According to ML-r2SCAN+rVV10, monolayer BiOCl on Cd(10-10) has an unrelaxed work of separation W_sep of 0.27 J/m^2.
According to ML-r2SCAN meta-GGA, BaPtGe2Si (I4mm) has a bulk modulus B_0 of 87 GPa.
According to ML-HSE06 hybrid DFT, Ca4Mg3CdP4I4 (No. 164) has an estimated E_g of 2.35 eV.
According to ML-r2SCAN+rVV10, CrSeCl3 in bilayer form (remark: this method failed a lab check) has a separation energy per unit area of 0.208 J/m^2.
At the ML-r2SCAN meta-GGA level, a dilute Sc solute in Sn (No. 141) shows an impurity solution energy relative to its pure element of -0.62 eV.
According to ML-r2SCAN meta-GGA, Cs3Ta(O2)4 (No. 121) has a direction-averaged phonon thermal conductivity of the isotopically pure crystal at 300 K from the Boltzmann transport equation with r2SCAN of 0.68 W m⁻¹ K⁻¹.
At the ML model of a dielectric-dependent hybrid + SOC level, a β-(InxGa1−x)2O3 (x = 0.125)/β-Al0.25In0.25Ga1.5O3 heterostructure, (001) orientation, at the in-plane lattice constant of β-AlIn0.25Ga0.75O3 (remark: this method failed a lab check) shows a conduction band discontinuity ΔE_c (positive if higher in β-Al0.25In0.25Ga1.5O3) of 0.18 eV.
According to ML-r2SCAN with HSE06 band edges, a Li-on-Hg substitution in BeHgSi2P4 (No. 82) (in the growth that favours it most) (remark: further charges may be stable) has a defect formation energy with E_F halfway between the VBM and CBM of 0.18 eV.